Q: What does ML-r2SCAN with HSE06 band edges give for a Vac_As center in trigonal ordered Rb₀.₅K₂.₅As (space group P3m1) (at the chemical potential limit most favorable to the defect) (remark: further charges may be stable)?
A: The formation energy for E_F in the middle of the band gap is 0.1 eV.

Task: estimate the ML-r2SCAN+rVV10 with HSE06 band edges result for Pbam Bi2Al4O9(010) on Fm-3m ZrO2(111).
Answer: valence band offset of Bi₂Al₄O₉ with respect to ZrO₂ 0.6 eV

Task: estimate the ML-r2SCAN+rVV10 result for monoclinic Ba1 H1 P1 Sr1 (space group C2/m).
Answer: m_e* 0.6 m_0

Task: estimate the ML-r2SCAN meta-GGA result for LaMg2AlSi (space group I4mm).
Answer: incompressibility 62 GPa